Formula & Symmetry & Method & Lowest-energy plasmon [eV] \\
\hline
orthorhombic Ag3In2La3Mg & Amm2, no. 38 & ML-DFT-r2SCAN & 11.1 \\
Cu4GeAsPd16 & Pnma & ML-DFT-r2SCAN & 15.6 \\